Estimates for ideal, clean interfaces

At the ML-r2SCAN+rVV10 level, tetragonal W5Si3 (110)/cubic K2PdCl6 (110) (remark: this method failed a lab check: work of separation) shows a work per unit area to separate the interface into two free surfaces of 1.6 J/m2.
At the ML-r2SCAN+rVV10 level, Pm-3m TbZn(100) on P-31m Ta2N(11-2-1) shows a work per unit area to separate the interface into two free surfaces of 3.3 J/m2.